Properties predicted by machine learning for materials that may not exist.

Calculations on the neutral zinc vacancy in Y3Ag2Zn9 intermetallic (space group Immm, orthorhombic) (Zn-rich limit) with ML-r2SCAN yield a total magnetic moment change ΔM of 0.0 Bohr magnetons.